Approximate values from a learned model (not first-principles results)

At the ML model of the study of adsorption in HSE06 (starting from r²SCAN's structures) level, Mn3Ni16Sn3PdAu(103) surface (#123) shows an E_ads of CO (HSE06) of -1.97 eV. At the ML-r²SCAN+rVV10 with HSE06 band edges level, antimony on the tellurium site in ordered GeTe0.5Se0.5 (#6) (remark: further charges may be stable) shows an acceptor level (0/−) above Ev of 0.00 eV. At the ML-r2SCAN level, KSrTlIrF8 (#163) shows a formation energy per atom of -2.61 eV atom⁻¹. According to ML-r²SCAN+rVV10, potassium bismuth sulfide (KBiS2) (#9) has a predicted band gap Eg of 1.76 eV. According to ML-r²SCAN+U, Ge2WO6 (#60) has a predicted band gap Eg of 1.58 eV. At the ML-r²SCAN+rVV10 level, a film of Fm-3m Ag(100) on I41/amd BaCu2O2(001), fit 2 (remark: this method failed a lab check) shows an interfacial work of separation of 1.13 J m-2. According to an ML model of a dielectric-dependent hybrid + spin-orbit coupling, the NaTaO3/SrTiO3 interface, strained to PrScO3 (001) (remark: this method failed a lab check) has a valence band offset ΔEv (positive if lower in SrTiO3) of -0.37 eV. At the ML-r2SCAN level, an AuGa/H-terminated diamond(111) Schottky contact shows a γ_int of -0.31 J m-2. According to ML-r2SCAN, the (20-21) surface of CaCu6As4 (P-6m2) has a surface energy γ of 0.57 J m-2. At the ML-r2SCAN level, the (Sc_Be + Be_Sc) defect complex in beryllium scandium nitride (Be9Sc2N8) (#194) (charge: 0) shows an energy required to interchange two atoms on nearby lattice sites of 2.72 eV. According to ML-r²SCAN+rVV10, B0.68Si0.32O0.88N0.52 glass (remark: a learned potential made the glass) has a Young's modulus of elasticity of 72 GPa. According to ML-r²SCAN+rVV10, bilayer W2PdSe6 (remark: this method failed a lab check) has a work of adhesion of 0.347 J m-2. At the ML-HSE06 level, platinum palladium titanium oxide (Pt15PdTi16O48) (#107) shows a formation energy per atom of -1.98 eV atom⁻¹. At the ML-r2SCAN level, a neutral vacancy on the lead sublattice in lead silicide (Pb3Si) (#82) (Pb-rich) shows an E_f of 0.78 eV. According to ML-r2SCAN, BaBe2Si2O7 (P-1) has an optical dielectric constant of 2.88. According to ML-r2SCAN, RbGe3TaO9 (P-6c2) (remark: without LO-TO splitting) has a highest optical phonon frequency at Γ of 999 1/cm.